Within ML-DFT (r2SCAN), SrAl2TeO6 [C2/c, monoclinic] is found to have a hole effective mass m_p* of 5.1 m0.

Within ML-r2SCAN+rVV10 with HSE06 band edges, a CdTe(110) (F-43m)/Ga2AsP(112) (P-4m2) [zincblende (110)] heterostructure is found to have a valence band offset ΔE_v (positive if lower in Ga2AsP) of -0.27 eV.